Machine-learning estimates for known or invented materials (not first-principles results):

Compound, Space group, System, Theory, Result
K3AgPtO4, P-1, at T = 300 K, ML-r²SCAN, isotopically pure lattice thermal conductivity 1.36 W/(m K)
AgIn5Te8, C2/m, -, ML-r²SCAN+rVV10, mean lattice thermal conductivity with one isotope of each element at 300 K by the Boltzmann equation in r2SCAN 0.80 W/(m K)
ZnSnSbAs, Cc, temperature: 300, ML-r²SCAN, mean lattice thermal conductivity with one isotope of each element at 300 K by the Boltzmann equation in r2SCAN 12.0 W/(m K)
RuBO3, P6322, -, ML-r²SCAN, mean lattice thermal conductivity with one isotope of each element at 300 K by the Boltzmann equation in r2SCAN 44 W/(m K)
Y4In4Po2Te7Se2, R3m, at T = 300 K, ML-r²SCAN+rVV10, isotopically pure lattice thermal conductivity 1.17 W/(m K)
SrTiSn2O7, C2, at T = 300 K, ML-r²SCAN, isotopically pure lattice thermal conductivity 2.65 W/(m K)
Ca3SeS2, Immm, at T = 300 K, ML-r²SCAN, isotopically pure lattice thermal conductivity 11.4 W/(m K)
K7Ag3O8, P1, at T = 300 K, ML-r²SCAN, isotopically pure lattice thermal conductivity 1.45 W/(m K)
Tb3CuSnSe7, P63, at T = 300 K, ML-r²SCAN, isotopically pure lattice thermal conductivity 0.78 W/(m K)
ordered BiOI0.25Cl0.75, P4mm, at T = 300 K, ML-r²SCAN, isotopically pure lattice thermal conductivity 2.39 W/(m K)
BiSr2BP2O10, P21/m, at T = 300 K, ML-r²SCAN+U, isotopically pure lattice thermal conductivity 1.74 W/(m K)
InSnSiN3, Pca21, at 300 K, ML-r²SCAN+rVV10, isotopically pure lattice thermal conductivity 16.5 W/(m K)
Gd2OSF2, P63/m, at T = 300 K, ML-r²SCAN, isotopically pure lattice thermal conductivity 3.7 W/(m K)
TlBi(SO4)2, R-3, -, ML-r²SCAN, mean lattice thermal conductivity with one isotope of each element at 300 K by the Boltzmann equation in r2SCAN 0.73 W/(m K)
Sr2NBr, R-3m, at T = 300 K, ML-r²SCAN, isotopically pure lattice thermal conductivity 3.7 W/(m K)
Ba3LaBGeO8, P63mc, temperature: 300, ML-r²SCAN, mean lattice thermal conductivity with one isotope of each element at 300 K by the Boltzmann equation in r2SCAN 1.29 W/(m K)
Ba2LaAlO5, Cmc21, at T = 300 K, ML-r²SCAN+rVV10, isotopically pure lattice thermal conductivity 2.26 W/(m K)
ScSBr, Pnma, at T = 300 K, ML-r²SCAN+rVV10, isotopically pure lattice thermal conductivity 4.0 W/(m K)
SrCa8Bi6, R-3, at T = 300 K, ML-r²SCAN+rVV10, isotopically pure lattice thermal conductivity 1.27 W/(m K)
PdSO4, C2/c, at 300 K, ML-r²SCAN, isotopically pure lattice thermal conductivity 7.4 W/(m K)
Ba4SnS5, R-3m, -, ML-r²SCAN, mean lattice thermal conductivity with one isotope of each element at 300 K by the Boltzmann equation in r2SCAN 1.17 W/(m K)
HgCdO2, R3m, -, ML-r²SCAN, mean lattice thermal conductivity with one isotope of each element at 300 K by the Boltzmann equation in r2SCAN 5.1 W/(m K)
Y2PoSe2, Pnma, temperature: 300, ML-r²SCAN, mean lattice thermal conductivity with one isotope of each element at 300 K by the Boltzmann equation in r2SCAN 1.55 W/(m K)
Cd3BeO4, Cc, at T = 300 K, ML-r²SCAN, isotopically pure lattice thermal conductivity 3.8 W/(m K)
Sc3Ga9W2N16, Cmc21, at 300 K, ML-r²SCAN, isotopically pure lattice thermal conductivity 23.2 W/(m K)
BaThLuNdO6, P21, temperature: 300, ML-r²SCAN, mean lattice thermal conductivity with one isotope of each element at 300 K by the Boltzmann equation in r2SCAN 1.94 W/(m K)
PrAuTe2, Pbcm, -, ML-r²SCAN+rVV10, mean lattice thermal conductivity with one isotope of each element at 300 K by the Boltzmann equation in r2SCAN 0.93 W/(m K)
SrIF, P4/nmm, at 300 K, ML-r²SCAN, isotopically pure lattice thermal conductivity 2.09 W/(m K)
CaZnV2O7, P1, at T = 300 K, ML-r²SCAN, isotopically pure lattice thermal conductivity 1.74 W/(m K)
ordered Mg0.25Zn0.75O, Cm, at T = 300 K, ML-r²SCAN, isotopically pure lattice thermal conductivity 31.5 W/(m K)
U2Ni2S2O13, I-42d, at T = 300 K, ML-r²SCAN+U, isotopically pure lattice thermal conductivity 2.93 W/(m K)
Ba3InScO6, R-3c, at T = 300 K, ML-r²SCAN+U, isotopically pure lattice thermal conductivity 4.7 W/(m K)